Approximate values from a learned model:

| compound | symmetry | method | incompressibility [GPa] |
|---|---|---|---|
| Pt3Sn | Pmmn | ML-DFT (LDA) | 245 |